Approximate values: calculated results with some random noise added.

Within approximate r2SCAN meta-GGA, the ΔE_seg (GaAs bulk → interface) for B in place of Ga or In at the interface of In0.5Ga0.5P on GaAs(001) (0.78×10¹⁴ per cm²) comes to about -0.10 eV.
The short answer is that the approximate HSE06 with spin–orbit coupling conduction band lineup (In₀.₃₇₅Ga₀.₆₂₅P₀.₃₇₅Sb₀.₆₂₅ measured from In₀.₁₈₇₅Ga₀.₈₁₂₅As₀.₆₂₅Sb₀.₃₇₅) for In0.1875Ga0.8125As0.625Sb0.375/In0.375Ga0.625P0.375Sb0.625 on In0.75Ga0.25As(001) is 0.36 eV.
For K migration by the interstitial mechanism in HfSiO4 (I41/amd, zircon-type, charge +1), the barrier to migration in the [0 0 1] direction at the approximate r2SCAN meta-GGA level of theory is 0.13 eV.
At the approximate r2SCAN meta-GGA level, the free energy of grain boundary segregation for a solid solution of manganese in gold at a temperature of 750 K is -0.02 eV.
The entry for Si0.25Ge0.75/Si0.8125Ge0.1875 on Si0.25Ge0.75(001) records the approximate HSE06 with spin–orbit coupling conduction band lineup (Si₀.₈₁₂₅Ge₀.₁₈₇₅ measured from Si₀.₂₅Ge₀.₇₅) as -0.61 eV.
Density functional theory with approximate r2SCAN+rVV10 with HSE06 band edges puts the electron barrier height for Cu(111) on Sr-ended SrHfO3(101) (orthorhombic perovskite structure) at about 2.41 eV.
With exchange and correlation described by approximate r2SCAN+rVV10, the ideal work of separation (unrelaxed) for hafnium disulfide monolayer supported on hafnium(0001) (remark: the sheet didn't stay whole) is 2.58 J/m².
Estimated valence band lineup (SnS₂ measured from MoTeSe) for MoTeSe on SnS2 (remark: this method failed a lab check: barrier for holes) (approximate r2SCAN+rVV10 with HSE06 band edges): -2.03 eV.
In approximate r2SCAN+rVV10 with HSE06 band edges, the valence band lineup (TiNBr measured from GeSe) associated with germanium selenide/titanium nitride bromide bilayer (remark: unreliable, as it has next to no gap; this method failed a lab check: barrier for holes) is -1.01 eV.
The approximate r2SCAN (VASP, relaxed, k points: 4) number for the E_seg relative to the bulk of P substituting for Si on the film side of the a-Ti₀.₅₀(Si,Ge)0.50/Si₀.₅Ge₀.₅ contact (site 2, coordinated to 1 Ti, 2 Ge and 2 Si, sample 15) is -0.76 eV.
Note that the approximate r2SCAN meta-GGA trap level E_t − E_v (2+/0) for a pair made of a hydrogen interstitial defect and a hydrogen interstitial defect in alpha-Al₂O₃ (R3̄c) is about 3.14 eV.
In this work, the ΔE_seg (GaAs bulk → interface) for bismuth occupying the arsenic site at the boundary between the AlAs layer and the underlying GaAs(001) (0.78×10¹⁴ per cm²) at the approximate r2SCAN meta-GGA level is 0.03 eV.
Approximate r2SCAN+rVV10 ideal work of separation for a red lead (100)/magnesium molybdate (010) stack: 0.02 J/m².
Method: approximate r2SCAN meta-GGA; property: vacancy formation energy E_f; structure: the palladium–vacancy pair moving on the copper sublattice in Cu; value: 0.9 eV.
The interstitial site energy in the bulk-like region of Si₀.₂₅Ge₀.₇₅, referenced to the main interfacial site that approximate r2SCAN meta-GGA assigns to H_i at the Ge/Si₀.₂₅Ge₀.₇₅(001) heterointerface (1.59×10¹⁴ per cm²) (remark: the alloy is an ordered stand-in) is about -0.01 eV.
In the case of Sb on Ge's site next to interstitial H in rutile GeO2 (P42/mnm), the complex binding energy ((Sb_Ge-Hᵢ) (q = +2) formed from Sb_Ge (q = +1) + Hᵢ (q = +1), positive = bound) from approximate HSE06 hybrid DFT is -0.4 eV.
The approximate r2SCAN+rVV10 with HSE06 band edges prediction for the valence band lineup (HfS₂ measured from MgCl₂) of magnesium chloride/hafnium disulfide bilayer (remark: this method failed a lab check: barrier for holes) is 2.59 eV.
Estimated complex binding energy (neutral defects, positive = bound) for a pair made of a native oxygen interstitial and a native oxygen interstitial in monoclinic ZrO₂ (remark: O_i–O_i(0) is lower with its parts further apart) (approximate HSE06 hybrid DFT): about -0.50 eV.
